ML-r2SCAN+rVV10 predicts that triclinic ordered Mn$_{2}$SbTe$_{0.5}$SeS$_{3.5}$ in P$\bar{1}$ has a bulk modulus of 35.5 GPa.
ML-DFT-r2SCAN gives tetragonal FeLi$_{2}$Mg$_{4}$Mn$_{15}$Zn$_{4}$ in P4/mmm a bulk modulus of 63 GPa.
ML-DFT-r2SCAN gives trigonal BaN$_{3}$Zr$_{2}$ in P$\bar{3}$m1 a bulk modulus of 174 GPa.
ML-DFT-r2SCAN gives tetragonal La$_{2}$MgPt$_{3}$Sn$_{4}$ in P$\bar{4}$m2 a bulk modulus of 100 GPa.
ML-r2SCAN+U predicts that monoclinic CaO$_{4}$W in P2/c has a bulk modulus of 99 GPa.
ML-DFT-r2SCAN gives Co7Al in Imma a bulk modulus of 194 GPa.
ML-r2SCAN+rVV10 predicts that tetragonal ordered Mg$_{0.25}$Hg$_{0.5}$Cd$_{0.25}$S in I$\bar{4}$2m has a bulk modulus of 62 GPa.
ML-DFT-r2SCAN gives rhombohedral BSi$_{3}$ in R$\bar{3}$m a bulk modulus of 112 GPa.